PbTiO₃–Sr₀.₅Pb₀.₅Hf₀.₅Ti₀.₅O₃ heterointerface grown on SrTiO₃(001) / an ML model of a dielectric-dependent hybrid + SOC (remark: this method failed a lab check) / band offset VBM(PbTiO₃) − VBM(Sr₀.₅Pb₀.₅Hf₀.₅Ti₀.₅O₃): 0.13 eV